Estimated by a model fitted to DFT

| crystal | method | remark | result |
|---|---|---|---|
| CuTe(001) (Pmmn) on a NbB2(0001) (P6/mmm) substrate | estimated r2SCAN+rVV10 | - | work of separation (WoS) 2.1 J m⁻² |
| Fm-3m TiN(100) on P4/mbm Mo3B2(100) | estimated r2SCAN+rVV10 | - | work of separation (WoS) 3.6 J m⁻² |
| TiSi2(010) (C49 structure) with a Ru(0001) overlayer | estimated r2SCAN+rVV10 | this method has passed no lab check, and failed one on pairs that react | interfacial cleavage energy 4.8 J m⁻² |
| PbF2(110) (fluorite type) with a Pt3Sn(111) overlayer | estimated r2SCAN+rVV10 | this method failed a lab check: a work of adhesion's change between two substrates | interfacial cleavage energy 0.6 J m⁻² |